Properties predicted by machine learning for known or invented materials.

According to ML-r2SCAN+rVV10, Sr2PtAl in R3m has a B0 of 26 GPa. According to ML-DFT-r2SCAN, strontium zinc oxysulfide in Pca2_1 (for T = 300 K) has a monoisotopic lattice thermal conductivity of 4 W/m-K. According to ML-DFT-r2SCAN, Ta7WC8 in Fm-3m has a plasma frequency of 6.7 eV. According to ML-DFT-r2SCAN, ZnAlAsS in R3m has a low-frequency dielectric constant of 10.